{"formula": "Sn2Au7Ca3", "sg": "P2/m, No. 10", "xc": "ML-r2SCAN", "formation energy [eV/atom]": -0.57}
{"formula": "Zn2Zr5Ge", "sg": "I4/mcm, No. 140", "xc": "ML-r2SCAN", "formation energy [eV/atom]": -0.41}
{"formula": "RuY3Si2", "sg": "Pnma, No. 62", "xc": "ML-r2SCAN", "formation energy [eV/atom]": -0.75}
{"formula": "Zn12Rh3Ni", "sg": "P4/mmm, No. 123", "xc": "ML-r2SCAN", "formation energy [eV/atom]": -0.31}
{"formula": "Sn9In2Zn3Li3", "sg": "R3, No. 146", "xc": "ML-r2SCAN+rVV10", "formation energy [eV/atom]": -0.07}
{"formula": "Ga2NaKCl8", "sg": "R-3, No. 148", "xc": "ML-r2SCAN+rVV10", "formation energy [eV/atom]": -1.73}
{"formula": "Nb3VB8", "sg": "P6/mmm", "xc": "ML-r2SCAN", "formation energy [eV/atom]": -0.75}
{"formula": "Au17PdAg12GdCa2", "sg": "P3m1, No. 156", "xc": "ML-r2SCAN", "formation energy [eV/atom]": -0.26}
{"formula": "NbRbB2O6", "sg": "Pmn21, No. 31", "xc": "ML-r2SCAN", "formation energy [eV/atom]": -2.70}
{"formula": "RhCa2H5", "sg": "I4mm, No. 107", "xc": "ML-r2SCAN", "formation energy [eV/atom]": -0.65}
{"formula": "Ir5Mo3", "sg": "P213, No. 198", "xc": "ML-r2SCAN", "formation energy [eV/atom]": -0.29}
{"formula": "C8H3BrO4Zn", "sg": "P21/c, No. 14", "xc": "ML-r2SCAN+rVV10", "formation energy [eV/atom]": -0.49}
{"formula": "AuLaTe2", "sg": "I-42d, No. 122", "xc": "ML-r2SCAN+rVV10", "formation energy [eV/atom]": -1.07}
{"formula": "LuAlO4", "sg": "C2/m, No. 12", "xc": "ML-r2SCAN", "formation energy [eV/atom]": -2.90}
{"formula": "RhNiLa4", "sg": "P21/m, No. 11", "xc": "ML-r2SCAN", "formation energy [eV/atom]": -0.36}
{"formula": "Er2Ru2O7", "sg": "P21/c", "xc": "ML-r2SCAN+U", "formation energy [eV/atom]": -2.45}